Machine-learned estimates follow: all values approximate what the named method would give, and none is a calculation or measurement. Some random noise has been added.

The cluster binding energy (isolated neutral vacancy and dopants minus the neutral cluster) obtained with estimated HSE06 for the dopant-decorated vacancy CGaV in Ge is 0.7 eV.
With exchange and correlation described by estimated r²SCAN, the segregation energy (dopant energy at the best interface site minus that inside the semiconductor) for substitutional Bi on the Ge site in the interfacial region of Ca5Ge3/Ge(001) (remark: an idealized interface) is about -1.1 eV.
Evaluating the segregation energy (minimum dopant energy over interface sites minus its energy within the semiconductor) for a single Cu interstitial at the interface between Ca and Si(110) (remark: an idealized interface) with estimated r²SCAN gives -2.08 eV.
For a system consisting of Pt2Si on SiGe(001) with Be on the Si sublattice at the interface (remark: an idealized interface), the estimated r²SCAN dopant segregation energy (positive if the dopant prefers the semiconductor interior to every interface site) is -0.9 eV.
Estimated r²SCAN bulk-to-interface segregation energy for Te on the Si sublattice at the ScNi2Ga/Si(001) interface (remark: an idealized interface): about -1.6 eV.
The segregation energy (negative when the best interface site is more stable than a site inside the semiconductor) that estimated r²SCAN assigns to an interstitial Al atom at the junction of Sb and Si(110) (remark: an idealized interface) is -1.9 eV.
For one W atom in an interstitial position at the interface that Si(110) forms with ZrC (remark: an idealized interface), estimated r²SCAN gives the segregation energy (minimum dopant energy over interface sites minus its energy within the semiconductor) as -2.5 eV.
For the pair binding energy (positive = bound) for neutral defects of a phosphorus–vacancy defect pair (P_O–V_O) in anatase (titanium dioxide), estimated HSE06 yields 2.3 eV.
